A machine-learned model estimated all of the following values to approximate the stated functional; they are not calculations or measurements. Some random noise has been added.

As for a Ni interstitial defect next to a Pd interstitial defect (Ni<sub>i</sub>–Pd<sub>i</sub>) in silicon-I, the pair binding energy for neutral defects (positive = bound) with estimated HSE06 comes out at about 1.1 eV.
For the hafnium interstitial trapped by the vacancy-centred In2V cluster in Si (silicon) (remark: all defects neutral), we find the estimated HSE06 stepwise interstitial binding energy to be about 1.8 eV.
For the association energy (isolated defects minus complex) for neutral pair from neutral constituents for the Au-Hf pair (AuSi–HfGe) in zincblende Si<sub>0.5</sub>Ge<sub>0.5</sub> (alloy in an ordered configuration), the estimated HSE06 value is about 0.8 eV.
Note that the estimated HSE06 interstitial trapping energy for the complex formed when the Ta_i defect joins the vacancy-dopant cluster CV in Si (remark: all defects neutral) is about 4.4 eV.
Note on interstitial silver adjacent to a substitutional strontium dopant in germanium: binding energy (positive if they attract) (between neutral defects) with estimated HSE06 is about 2.1 eV.
The table lists the estimated HSE06 binding energy (neutral pair from neutral constituents, energy released on pairing) for an Al–N defect pair (Al_i–N_i) in Si as about 2.6 eV.
Estimated HSE06 predicts the pairing energy (positive if bound) for neutral defects for a defect pair of a Ru-on-Ge substitution and an O interstitial (Ru_Ge–Oᵢ) in zinc-blende SiGe (chemically ordered alloy) to be 0.2 eV.
With exchange and correlation described by estimated HSE06, the E_bind (energy cost of separating the pair) for neutral defects for a complex of substitutional iron and the zirconium interstitial in diamond-cubic Ge is 2.37 eV.
